- Ba2Sr3CaTe6 (C2/m): ML-r²SCAN+rVV10 electron effective mass m* 0.37 m_0
- Ba3ZnO4 (Cm): ML-DFT-r2SCAN electron effective mass m* 0.57 m_0
- Zn3BeS4 (P-43m): ML-r²SCAN+rVV10 electron effective mass m* 0.249 m_0
- C16H14BN6Tl (P21): ML-r²SCAN+rVV10 electron effective mass m* 5.1 m_0
- Rb2SrTaO3F3 (R3m): ML-DFT-r2SCAN electron effective mass m* 1.01 m_0
- Mg₂InWO₆ (No. 1): ML-r²SCAN+U electron effective mass m* 2.06 m_0
- La₂GeS₄ (No. 62): ML-HSE06 with spin-orbit coupling where it matters, over all directions electron effective mass m* 0.95 m_0
- La₄Zr₃O₁₂ (No. 148): ML-DFT-r2SCAN electron effective mass m* 3.5 m_0
- RbSb₂(C₂O₄)F₅ (No. 19): ML-DFT-r2SCAN electron effective mass m* 7.1 m_0
- Fr₂Sn(NH₂)₆ (No. 147): ML-DFT-r2SCAN electron effective mass m* 0.39 m_0
- C₂H₈CaCl₃N (No. 14): ML-r²SCAN+rVV10 electron effective mass m* 1.00 m_0
- K₂PdPt(CN)₆·2H₂O (No. 14): ML-r²SCAN+rVV10 electron effective mass m* 1.15 m_0
- HgZnBr4 (I-4): ML-r²SCAN+rVV10 electron effective mass m* 0.36 m_0
- Tl₂MnCl₅ (No. 123): ML-r²SCAN+U+rVV10 electron effective mass m* 1.79 m_0
- BeSi₄O₉ (No. 37): ML-DFT-r2SCAN electron effective mass m* 0.57 m_0
- CeCrBO6 (P21/c): ML-r²SCAN+U electron effective mass m* 21.0 m_0
- CuInSn₂SiN₄ (No. 7): ML-r²SCAN+rVV10 electron effective mass m* 0.47 m_0
- Se₃H₁₂Sb₁₂O₂ (No. 2): ML-r²SCAN+rVV10 electron effective mass m* 0.52 m_0
- CuHgZnBr₅ (No. 21): ML-r²SCAN+rVV10 electron effective mass m* 0.35 m_0
- LuZrO3F (Pc): ML-DFT-r2SCAN electron effective mass m* 3.0 m_0
- Zn₂RhO₂(BO₃) (No. 55): ML-DFT-r2SCAN electron effective mass m* 1.16 m_0
- TlGaSiO₄ (No. 159): ML-DFT-r2SCAN electron effective mass m* 0.79 m_0
- Na₂AlTaO₅ (No. 9): ML-DFT-r2SCAN electron effective mass m* 0.87 m_0
- Zn₂Ge₂SbAs₃ (No. 5): ML-r²SCAN+rVV10 electron effective mass m* 0.057 m_0
- Bi(SO₄)F (No. 62): ML-DFT-r2SCAN electron effective mass m* 1.03 m_0
- InAsSe₃ (No. 36): ML-r²SCAN+rVV10 electron effective mass m* 0.29 m_0
- TaOBr₃ (No. 136): ML-DFT-r2SCAN electron effective mass m* 2.12 m_0
- GeSiO(TiO₄) (No. 2): ML-r²SCAN+U electron effective mass m* 5.8 m_0
- CsCO₃ (No. 14): ML-DFT-r2SCAN electron effective mass m* 9.4 m_0
- TmMoO₄Br (No. 12): ML-DFT-r2SCAN electron effective mass m* 1.55 m_0
- Li₄NiHfO₆ (No. 5): ML-DFT-r2SCAN electron effective mass m* 3.3 m_0
- C8H4N4O2Sn (C2221): ML-r²SCAN+rVV10 electron effective mass m* 5.5 m_0